According to ML-DFT-r2SCAN, a Ti₃Cu₄ contact to GaN(10-10) has an interface energy of -0.32 J m-2.
At the ML-DFT-r2SCAN level, amorphous Co41Fe36B23 (remark: a learned potential made the glass; the modulus is about 15% above a fully relaxed glass's) shows an E of 187 GPa.
At the ML-r²SCAN+rVV10 with HSE06 band edges level, RuAl(110) deposited on CaTiO₃(001) (orthorhombic perovskite type) shows an n-type barrier height of 0.22 eV.
According to ML-r²SCAN+rVV10, the (10-2) monoclinic Ca₄WN₄Cl₂ surface (P2₁/m) (from the bulk band edges) has an IP of 4.07 eV.
At the ML-r²SCAN+rVV10 level, Mg4GeTe4Se (R3m) shows a conduction-band effective mass of 0.39 m_0.
At the ML-DFT-r2SCAN level, cubic Mn₂AlSi₃ (Pn-3m) shows a G of 114 GPa.
According to ML-DFT-r2SCAN, triclinic KTa₃Ti₃Se₂O₁₈ (P-1) has a mh of 6.3 m_0.
At the ML-DFT-r2SCAN level, Si15C12N4 (I-43m) shows an estimated bandgap energy of 2.11 eV.